Estimates, from a fitted model

# ML-estimated lattice part of the thermal conductivity [W m⁻¹ K⁻¹]; ML-estimated formation enthalpy [eV/atom]; ML-estimated average atomic volume [Å³/atom]; ML-estimated shear modulus [GPa]; ML-estimated highest phonon frequency ω_max [cm⁻¹]
MoFe₄Na₃As₃P₂ 4.0 -0.45 17.0 35.7 406
Tl2Sn(PS3)2 0.58 -0.42 25 11.4 571
TiSiPt₂ (space group Fm-3m) 2.2 -0.86 14.6 46.8 308
Ca₀.₂₉₄Sr₀.₆₈₆Ni₄Sb₁₂.₀₈ 1.8 -0.27 23 42.1 230
Be₂SrSb₂ 7.3 -0.46 23 32.0 468
SnAg₃Ge₇ 1.3 0.05 20 27.9 224
LuNi₀.₈₆Co₀.₁₄Sb 3.7 -0.88 20 61 213
Ag₃Sb₅As₂P₂ 1.1 0.04 25 20.3 320
Sb6OsPd 1.7 -0.23 24 39.1 213
Ga₈Mn₄Nd 3.7 -0.31 16.0 58 275
Pr₀.₂₂₅Fe₄Sb₁₂Te₀.₆₇₅ 1.3 -0.14 23 54 253
ZrInSb₂Au₂ (space group F-43m) 1.3 -0.38 23 27.4 197
In₂Na₃As₃ 1.1 -0.46 25 17.3 229
InCuSc 5.4 -0.46 18.6 48.1 240
Al0.8Sn0.2 5.5 0.00 19.1 25.5 284
CoHfAs 11 -0.85 14.9 94 287
Ir₈GaTa₄ 4.8 -0.60 15.2 126 232
FePrSb₂ (space group P4/nmm) 2.6 -0.69 24 37.1 206
PrSiNi 4.0 -0.76 19.6 36.4 335
BaCu₇.₂Au₀.₈As₄ 0.9 -0.24 16.9 29.3 246
TbCu0.34Co0.66Sb 3.0 -0.79 21 50 211
Zn₄NaP₃ 1.7 -0.39 18.9 27.7 331
Nb₇Bi₄Pb 2.7 -0.10 22 44.6 251
NiNaSb (space group P4/nmm) 2.4 -0.32 22 19.1 240